Estimated by a model fitted to DFT

Crystal	Space group	Case	Theory	Remark	Result
bixbyite indium oxide	-	tin substitutional on indium adjacent to a silicon substitutional on oxygen	ML-estimated HSE06	shallow levels aren't counted	(7+/5+) CTL above the VBM 0.79 eV
GaN (gallium nitride)	-	interstitial nickel adjacent to a titanium substitutional on gallium	ML-estimated HSE06	shallow levels aren't counted	(3+/2+) CTL above the VBM 0.2 eV
sinoite (disilicon dinitride oxide)	-	tungsten substitutional on silicon adjacent to a carbon substitutional on silicon	ML-HSE06	shallow levels aren't counted	(2+/+) CTL above the VBM 2.15 eV
baddeleyite-type hafnium oxide	-	native oxygen interstitial adjacent to an indium substitutional on hafnium	ML-predicted HSE06	-	complex binding energy (positive means attraction) for neutral defects 0.9 eV
Al (aluminum)	-	aluminum-vacancy-assisted migration of aluminum-site copper	estimated r2SCAN	-	migration barrier 0.75 eV
diamond cubic Si	Fd-3m	Ag on Si's site next to Sr on Si's site	ML-HSE06	-	complex binding energy (positive means attraction) for Ag_Si× + Sr_Si′ ⇌ (Ag_Si–Sr_Si)′ 2.13 eV
GaP (gallium phosphide)	-	selenium substitutional on phosphorus adjacent to a potassium substitutional on gallium	estimated HSE06	-	complex binding energy (positive means attraction) for Fermi level at the conduction band minimum 1.08 eV
ZrO₂ (zirconia)	P4₂/nmc, no. 137	silver interstitial migration, tetragonal, q = 0	estimated r2SCAN	-	migration barrier 1.29 eV
Ge (germanium)	-	germanium-vacancy-assisted migration of germanium-site iodine, q = -1	ML-r2SCAN	-	migration barrier 1.41 eV
InP	F-43m	vanadium migration by the interstitial mechanism, zinc-blende, charge +2	ML-predicted HSE06	-	migration barrier 1.43 eV
alpha-Al2O3	R-3c	I on O's site next to interstitial Li	estimated HSE06	-	complex binding energy (positive means attraction) for neutral defects 2.22 eV
β-silicon nitride	-	interstitial carbon adjacent to a titanium substitutional on silicon	estimated HSE06	-	complex binding energy (positive means attraction) for Ti_Si× + Cᵢ•• ⇌ (Ti_Si–Cᵢ)•• 0.55 eV